Crystal & Symmetry & Method & Direct absorption onset at α = 10 μm⁻¹ [eV] \\
\hline
MgSe (magnesium selenide) & F-43m & ML-r2SCAN shifted to the HSE06 gap + SOC & 4.57 \\
Mg2(AsO4)H & Cc & ML-r2SCAN shifted to the HSE06 gap & 6.20 \\
TlBC4O8 & Pnma & ML-r2SCAN shifted to the HSE06 gap & 5.37 \\
O12H12BiCl3N2 & P-1 & ML-r2SCAN shifted to the HSE06 gap + SOC & 5.45 \\
ordered K3Sb0.25As0.25P0.5 & Cm & ML-r2SCAN+rVV10 shifted to the HSE06 gap & 2.00 \\
BiAl2SbO8 & Cmmm & ML-r2SCAN shifted to the HSE06 gap & 3.80 \\
Ca3Al2O5Cl2 & P212121 & ML-r2SCAN shifted to the HSE06 gap & 7.29 \\
KHoMo2O8 & Pbcn & ML-r2SCAN shifted to the HSE06 gap & 5.48 \\